Machine-learning estimates, not calculations

crystal	symmetry	case	functional	remark	result
monoclinic ZrO2	P21/c	nearest-neighbor pair of magnesium on the zirconium site and gallium at an oxygen site	estimated HSE06	shallow levels aren't counted	charge transition level (+5/+3) below the conduction band minimum 4.55 eV
monoclinic HfO2	-	Li on Hf's site next to S on O's site	ML-predicted HSE06	shallow levels aren't counted	-1/-3 level below the conduction band minimum 2.65 eV
2H-AlN	-	Fe_i defect and Sn occupying one Al site side by side	surrogate HSE06	shallow levels aren't counted	transition level below conduction band (+3/+2) 5.08 eV
diamond cubic Si	Fd-3m	O at a site normally held by Si in the first coordination shell of the Mn_i defect	ML-predicted HSE06	shallow levels aren't counted	depth of the 0/-1 level below the CBM 0.04 eV